# Values estimated by a neural network

ML-r²SCAN+rVV10 with HSE06 band edges gives monolayer WSSe (Se side down) in contact with RhTe2 (remark: this method failed a lab check) an electron barrier of 1.5 eV. ML-r²SCAN+rVV10 with HSE06 band edges gives monolayer WS2 in contact with Mo(110) (remark: this method failed a lab check) an electron barrier of 0.8 eV. ML-r²SCAN+rVV10 with HSE06 band edges gives monolayer α-In2Se3 (tetrahedral In down) in contact with Sn(100) (remark: this method failed a lab check) an electron barrier of 0.3 eV. ML-r²SCAN+rVV10 with HSE06 band edges predicts that monolayer h-BN on Tl(0001) (remark: this method failed a lab check) has an electron barrier of 2.2 eV. ML-r²SCAN+rVV10 with HSE06 band edges predicts that monolayer GeS in contact with Os(0001) (remark: this method failed a lab check) has an electron barrier of 0.9 eV. ML-r²SCAN+rVV10 with HSE06 band edges predicts that monolayer WS2 in contact with NiTe2 (remark: this method failed a lab check) has an electron barrier of 0.8 eV. ML-r²SCAN+rVV10 with HSE06 band edges gives monolayer ZrS3 on As(0001) (remark: this method failed a lab check) an electron barrier of 0.2 eV. ML-r²SCAN+rVV10 with HSE06 band edges gives monolayer GaTe in contact with Ti2CCl2 (remark: this method failed a lab check) an electron barrier of 1.1 eV. ML-r²SCAN+rVV10 with HSE06 band edges gives monolayer WS2 in contact with Tl(0001) (remark: this method failed a lab check) an electron barrier of 0.3 eV. ML-r²SCAN+rVV10 with HSE06 band edges gives monolayer GaTe on TaN(100) (remark: this method failed a lab check) an electron barrier of 0.5 eV. ML-r²SCAN+rVV10 with HSE06 band edges gives monolayer WSSe (S side down) on Zn(0001) (remark: this method failed a lab check) an electron barrier of 0.4 eV. ML-r²SCAN+rVV10 with HSE06 band edges predicts that monolayer Bi2Se3 in contact with NbN(100) (remark: this method failed a lab check) has an electron barrier of -0.9 eV.